Estimated by a model fitted to DFT

[ML-predicted r2SCAN+rVV10] rhombohedral RbTmO2(10-14) on a hexagonal MoSe2(0001) substrate: ideal work of separation = 0.39 J m-2
[ML-predicted r2SCAN+rVV10] body-centered cubic Ta(110) on a hexagonal SrAgP(10-14) substrate (remark: this method failed a lab check: work of separation): ideal work of separation = 2.31 J m-2
[ML-predicted r2SCAN+rVV10] cubic Si(111) on a scheelite-type CaZnF4(112) substrate: ideal work of separation = 1.84 J m-2
[ML-predicted r2SCAN+rVV10] tetragonal Ta2B(101) on a hexagonal Dy(10-10) substrate: ideal work of separation = 3.4 J m-2
[ML-predicted r2SCAN+rVV10] CsCl-type TiRe(100) on an orthorhombic NbB(001) substrate: ideal work of separation = 6.08 J m-2
[ML-predicted r2SCAN+rVV10] Ccce AuSn4(001) on P63/mmc Zr(10-11): ideal work of separation = 2.89 J m-2
[ML-predicted r2SCAN+rVV10] cubic NbC(100) on a tetragonal RbN3(101) substrate (remark: this method failed a lab check: work of separation): ideal work of separation = 0.58 J m-2
[ML-predicted r2SCAN+rVV10] tetragonal Sn(101) on a trigonal CaZn2P2(0001) substrate (remark: this method failed a lab check: work of separation): ideal work of separation = 0.7 J m-2